A fitted model's guesses for possibly hypothetical materials (not simulated directly).

With ML-r2SCAN+rVV10 with HSE06 band edges, we obtain for an orthorhombic SrHfO$_{3}$(001)/rhombohedral NaLuS$_{2}$(0001) stack a valence offset (film less substrate) of -2.43 eV.
With ML-r2SCAN+rVV10 with HSE06 band edges, we obtain for an orthorhombic PtF$_{4}$(100)/orthorhombic MoO$_{3}$(100) stack, lattice match 2 a valence offset (film less substrate) of -0.01 eV.
With ML-r2SCAN+rVV10 with HSE06 band edges, we obtain for a hexagonal AlN(10-10)/tetragonal Ba$_{2}$ZrS$_{4}$(001) stack a valence offset (film less substrate) of -0.41 eV.
With ML-r2SCAN+rVV10 with HSE06 band edges, we obtain for a rhombohedral CdCN$_{2}$(01-12)/tetragonal InGaP$_{2}$(100) [zincblende (110)] stack a valence offset (film less substrate) of -0.94 eV.
Calculations on P21/c As2Se3(010) on P63/mmc MoS2(0001), fit 2 with ML-r2SCAN+rVV10 with HSE06 band edges yield a valence offset (film less substrate) of -0.01 eV.
With ML-r2SCAN+rVV10 with HSE06 band edges, we obtain for a cubic CaS(100)/monoclinic BiS$_{2}$(10-1) stack a valence offset (film less substrate) of -0.39 eV.
Calculations on a tetragonal MgTa$_{2}$O$_{6}$(101)/orthorhombic AgCu$_{2}$PS$_{4}$(110) stack with ML-r2SCAN+rVV10 with HSE06 band edges yield a valence offset (film less substrate) of -2.35 eV.
Calculations on F-43m CdSe(110) on Pnma LaGaO3(100) with ML-r2SCAN+rVV10 with HSE06 band edges yield a valence offset (film less substrate) of 2.08 eV.